Estimates for ideal, clean interfaces

When the SrO-terminated SrTiO₃(001)–CuPd(110) interface is calculated with estimated r2SCAN+rVV10 (remark: this method failed a lab check: a work of adhesion's change between two substrates), the reversible work per unit area to separate the interface into two free surfaces is 1.04 J/m². We ran estimated r2SCAN+rVV10 on F-43m CuI(100) on Pnma SrSnO3(010) and found that its work per unit area to separate the interface into two free surfaces is 0.82 J/m². When Pm-3m SrMg(111) on P63/mmc Ru(0001) is calculated with estimated r2SCAN+rVV10, the work per unit area to separate the interface into two free surfaces is 2.62 J/m². When the hexagonal TaS₂(0001)/hexagonal TlInS₂(0001) interface is calculated with estimated r2SCAN+rVV10 (remark: this method failed a lab check: work of separation), the work per unit area to separate the interface into two free surfaces is 0.39 J/m². When the monoclinic Cu₂GeS₃(010)/orthorhombic GdGaO₃(100) interface is calculated with estimated r2SCAN+rVV10, the work per unit area to separate the interface into two free surfaces is 1.27 J/m². When the hexagonal PdTe(101̄1)/hexagonal TiB₂(101̄1) interface is calculated with estimated r2SCAN+rVV10, the work per unit area to separate the interface into two free surfaces is 2.14 J/m². We ran estimated r2SCAN+rVV10 on the cubic LaH₂(110)/hexagonal TaS₂(0001) interface and found that its work per unit area to separate the interface into two free surfaces is 1.9 J/m². We ran estimated r2SCAN+rVV10 on the hexagonal Os(101̄0)/tetragonal Mg₂NF(001) interface (remark: this method failed a lab check: work of separation) and found that its work per unit area to separate the interface into two free surfaces is 2.04 J/m². We ran estimated r2SCAN+rVV10 on the cubic Ir(100)/TaN(101̄0) [P6̄m2] interface and found that its work per unit area to separate the interface into two free surfaces is 3.34 J/m². When the cubic Mo₃Ge(100)/cubic SrPd₂(100) interface is calculated with estimated r2SCAN+rVV10, the work per unit area to separate the interface into two free surfaces is 3.16 J/m². We ran estimated r2SCAN+rVV10 on P-6m2 ZrTe(10-11) on Pm-3m Sr3BiN(110) (remark: this method failed a lab check: work of separation) and found that its work per unit area to separate the interface into two free surfaces is 0.92 J/m². When the LiYF₄(112)–Al₃Sc(111) interface is calculated with estimated r2SCAN+rVV10 (remark: this method failed a lab check: a work of adhesion's change between two substrates), the reversible work per unit area to separate the interface into two free surfaces is 0.49 J/m². When Fd-3m MgAl2O4(111) on R-3m AgScO2(0001) is calculated with estimated r2SCAN+rVV10, the work per unit area to separate the interface into two free surfaces is 2.99 J/m². When the orthorhombic Pt₂Ge₃(100)/hexagonal YSi₂(112̄0) interface is calculated with estimated r2SCAN+rVV10, the work per unit area to separate the interface into two free surfaces is 2.32 J/m². We ran estimated r2SCAN+rVV10 on P4/mbm Nb3Si2(110) on Pmmn RuB2(110) and found that its work per unit area to separate the interface into two free surfaces is 4.47 J/m². When Im-3m Li(100) on P-3m1 CaMg2N2(10-11) is calculated with estimated r2SCAN+rVV10 (remark: this method failed a lab check: work of separation), the work per unit area to separate the interface into two free surfaces is 1.06 J/m². When the tetragonal TaRu(101)/cubic ScPt(110) interface is calculated with estimated r2SCAN+rVV10, the work per unit area to separate the interface into two free surfaces is 3.37 J/m². When the cubic Au(100)/tetragonal MoB(001) interface is calculated with estimated r2SCAN+rVV10, the work per unit area to separate the interface into two free surfaces is 2.76 J/m². We ran estimated r2SCAN+rVV10 on the orthorhombic CoB(210)/orthorhombic V₆Si₅(011) interface and found that its work per unit area to separate the interface into two free surfaces is 3.96 J/m². When Pm-3m Mg3NF3(100) on P63/mmc GaS(0001) is calculated with estimated r2SCAN+rVV10, the work per unit area to separate the interface into two free surfaces is 0.42 J/m². We ran estimated r2SCAN+rVV10 on P63/mmc Mg(0001) on P4/mmm FePt(101) and found that its work per unit area to separate the interface into two free surfaces is 2.8 J/m². When Fm-3m TaN(100) on Pna21 BeSiN2(010) is calculated with estimated r2SCAN+rVV10 (remark: this method failed a lab check: work of separation), the work per unit area to separate the interface into two free surfaces is 2.29 J/m². When the orthorhombic PtGe(001)/hexagonal Si₃N₄(101̄0) interface is calculated with estimated r2SCAN+rVV10 (remark: this method failed a lab check: work of separation), the work per unit area to separate the interface into two free surfaces is 2.12 J/m². We ran estimated r2SCAN+rVV10 on Cmcm InI(010) on Fm-3m Li2Te(110) and found that its work per unit area to separate the interface into two free surfaces is 0.39 J/m². We ran estimated r2SCAN+rVV10 on the monoclinic NbAs₂(201̄)/cubic CaO(100) interface (remark: this method failed a lab check: work of separation) and found that its work per unit area to separate the interface into two free surfaces is 0.67 J/m². We ran estimated r2SCAN+rVV10 on the tetragonal NbTe₄(110)/monoclinic Pt₅Se₄(001) interface and found that its work per unit area to separate the interface into two free surfaces is 0.53 J/m². We ran estimated r2SCAN+rVV10 on the cubic PrHg(111)/orthorhombic BaCl₂(001) interface (remark: this method failed a lab check: work of separation) and found that its work per unit area to separate the interface into two free surfaces is 0.72 J/m². We ran estimated r2SCAN+rVV10 on Pd(111) on MgB-ended MgB2(10−14) (aluminium diboride structure) (remark: this method has passed no lab check, and failed one on pairs that react) and found that its reversible work per unit area to separate the interface into two free surfaces is 3.62 J/m². When the tetragonal RuO₂(100)/tetragonal Ca₄As₂O(001) interface is calculated with estimated r2SCAN+rVV10 (remark: this method failed a lab check: work of separation), the work per unit area to separate the interface into two free surfaces is 1.7 J/m². When the rhombohedral CuRhO₂(101̄4)/TiO₂(100) [P4₂/mnm] interface is calculated with estimated r2SCAN+rVV10, the work per unit area to separate the interface into two free surfaces is 1.91 J/m². We ran estimated r2SCAN+rVV10 on the cubic HoRh(110)/orthorhombic Cu₃Sn(100) interface and found that its work per unit area to separate the interface into two free surfaces is 2.62 J/m². We ran estimated r2SCAN+rVV10 on the cubic SrPd₂(111)/rhombohedral RbHoSe₂(101̄4) interface (remark: this method failed a lab check: work of separation) and found that its work per unit area to separate the interface into two free surfaces is 0.99 J/m².